Estimates, from a fitted model

Columns: ML-estimated energy gap [eV]; ML-estimated elastic modulus [GPa]; ML-estimated volume modulus [gigapascals]; ML-estimated mean atomic volume [Å³]; ML-estimated melting point [K]
Mg₂GaPN₄ = 4.54 240 170 10.99 1925
Zn₁.₀₂Al₀.₀₈₂Ge₀.₅₇Si₀.₃₂₈Cu₂.₀₆Se₄ = 1.54 74 69 21.5 1182
Li₆FeO₄ = 3.08 130 90 9.13 1371
CsCa2Nb3S10 = 1.48 50 34 24.6 1369
EuAg₂SiS₄ = 2.27 50 51 21.8 1258
Sr1.92Ca0.08TcO4 = 1.40 170 130 13.81 1953
Sr₂ZnCrO₆ = 1.72 110 130 12.35 1545
Mg₂Te₂.₆S₀.₄O₈ (C2/c) = 4.27 73 52 14.15 1154
YGa₀.₉₄La₀.₀₆O₃ = 5.05 210 170 12.26 2075
K2Cd0.98Co0.02Se2O6 = 4.57 53 43 16.12 1000
Cs3Zr2AsSe11 = 1.60 26 19 31.3 1023
BeAg₂GeTe₄ = 0.95 47 44 27.8 956
InCoO₃ = 1.48 220 200 10.30 1810
V₀.₉₅P₀.₀₅RhO₄ = 1.46 140 120 11.54 1481
GaTa2BrO5 = 2.61 110 80 15.25 1455
Li₃Nb₂ZnSe₁₂ = 1.42 48 35 22.7 1000
BaCo2Se3 (Pnma) = 0.53 52 40 23.6 1337
Al₀.₅₂In₀.₄₈As₀.₇₆Sb₀.₂₄ = 1.30 80 64 26.3 1244
SnAs2H16C6F2 (C2/c) = 4.41 13 9 11.05 323
AgAsO₂ = 2.87 44 40 14.91 809
Nd₄Zr₃TiSe₄O₁₀ = 1.64 140 110 17.12 1960
SrW0.96S0.04O4 = 4.92 90 70 14.46 1757
ZnCu₂Sn₀.₅₃Ge₀.₄₇S₄ = 1.74 80 77 19.39 1272
CdSn₀.₉₈Si₀.₀₂P₂ = 1.22 78 66 25.0 1052